Estimates for ideal, clean interfaces

According to surrogate r²SCAN+rVV10, Pm-3m NbRh3(111) on Pm-3m PrCd(111) has a work of separation W_sep of 3.4 J/m².

At the surrogate r²SCAN+rVV10 level, Pm-3m Sc3InN(111) on R-3m PdCoO2(0001) shows a work of separation W_sep of 5.6 J/m².

At the surrogate r²SCAN+rVV10 level, HfSi(001) on top of TlErS2(0001) (remark: this method failed a lab check: work of separation) shows a work of separation W_sep of 1.1 J/m².

According to surrogate r²SCAN+rVV10, Ce(001) on TiAl-ended Ti3AlN(111) (antiperovskite structure) (remark: this method has passed no lab check, and failed one on pairs that react) has a work of separation W_sep of 2.8 J/m².

At the surrogate r²SCAN+rVV10 level, Cr(110) on B-ended TaB2(0001) (aluminium diboride structure) (remark: this method has passed no lab check, and failed one on pairs that react) shows a work of separation W_sep of 4.6 J/m².

According to surrogate r²SCAN+rVV10, WSe2(0001) on top of tetragonal BaTiO3(110) has a work of separation W_sep of 0.3 J/m².

According to surrogate r²SCAN+rVV10, RbGeI3(100) on top of InP(100) has a work of separation W_sep of 0.7 J/m².

At the surrogate r²SCAN+rVV10 level, Y2C3(100) on top of Hf3Ge2(100) shows a work of separation W_sep of 2.7 J/m².

At the surrogate r²SCAN+rVV10 level, Na(110) on N-ended MoN(11−20) (δ-MoN structure) (remark: this method has passed no lab check, and failed one on pairs that react) shows a work of separation W_sep of 1.5 J/m².

According to surrogate r²SCAN+rVV10, Pnma TiSi(001) on Fm-3m HfC(100) has a work of separation W_sep of 2.5 J/m².

At the surrogate r²SCAN+rVV10 level, SiS2(010) on top of tetragonal ZrO2(001) shows a work of separation W_sep of 0.2 J/m².

According to surrogate r²SCAN+rVV10, ZrB2(10-11) on top of hexagonal BN(0001) (remark: this method failed a lab check: work of separation) has a work of separation W_sep of 0.4 J/m².

At the surrogate r²SCAN+rVV10 level, Ti2O3(0001) on top of Ni3B(010) shows a work of separation W_sep of 3.4 J/m².

According to surrogate r²SCAN+rVV10, NiAl(110) on top of YCu5(10-10) has a work of separation W_sep of 2.8 J/m².

According to surrogate r²SCAN+rVV10, Pm-3m SrHg(100) on P4132 Ta3Al2C(110) has a work of separation W_sep of 2.3 J/m².

According to surrogate r²SCAN+rVV10, hexagonal NbN(10-12) on top of PbZrO3(001) (remark: this method failed a lab check: work of separation) has a work of separation W_sep of 2.9 J/m².

At the surrogate r²SCAN+rVV10 level, P-421m BaS3(101) on Fd-3m Ge(111) shows a work of separation W_sep of 1 J/m².

According to surrogate r²SCAN+rVV10, Tl(0001) on top of ZnSiO3(100) (remark: this method failed a lab check: work of separation) has a work of separation W_sep of 0.9 J/m².

At the surrogate r²SCAN+rVV10 level, AlB2-type YSi2(10-11) on top of Ge2ON2(100) (remark: this method failed a lab check: work of separation) shows a work of separation W_sep of 2.5 J/m².

At the surrogate r²SCAN+rVV10 level, PtCoO2(0001) on top of Rb2PbCl6(111) (remark: this method failed a lab check: work of separation) shows a work of separation W_sep of 2.1 J/m².

According to surrogate r²SCAN+rVV10, a film of RuAl(110) on YPO4(100) (zircon type) (remark: this method failed a lab check: a work of adhesion's change between two substrates) has a work of separation W_sep of 0.8 J/m².

According to surrogate r²SCAN+rVV10, I4/m Nb5Se4(110) on Fm-3m RbCl(110) (remark: this method failed a lab check: work of separation) has a work of separation W_sep of 0.3 J/m².

At the surrogate r²SCAN+rVV10 level, a film of Ti(0001) on Al2O3(0001) (corundum structure) (remark: this method failed a lab check: a work of adhesion's change between two substrates) shows a work of separation W_sep of 2.1 J/m².

According to surrogate r²SCAN+rVV10, CoSi(100) on top of MgSe(100) (remark: this method failed a lab check: work of separation) has a work of separation W_sep of 0.9 J/m².